LiBeCd2FeTe5 (Cc); ML-r2SCAN+rVV10, quasi-harmonic to first order; mean linear thermal expansion at 300 K by r2SCAN 7 10⁻⁶/K
YBiSe3 (P2_1/m), Bi_i, under the most favorable growth conditions for the defect; ML-r2SCAN+rVV10 with HSE06 band edges (remark: further charges may be stable); formation energy with Fermi level in mid gap 0.6 eV
Rh(111) on Y2SiO5(001) (X2 oxyorthosilicate structure); ML-r2SCAN+rVV10 (remark: this method failed a lab check); work of separation 1.2 J/m²
CaMg2Cd3P6O21 (C2/c); ML-r2SCAN meta-GGA; mean electron mass 0.5 electron masses